Values estimated by a neural network for known or invented materials (not simulated directly).

Calculations on Al<sub>6</sub>H<sub>8</sub>O<sub>6</sub> in P2<sub>1</sub>/c, monoclinic with ML-r2SCAN+rVV10 yield a K<sub>0</sub> of 48.6 GPa.
Calculations on La<sub>2</sub>Sn<sub>4</sub>O<sub>11</sub> in P-1, triclinic with ML-DFT-r2SCAN yield an electronic part of the relative permittivity at the r²SCAN level of 3.93.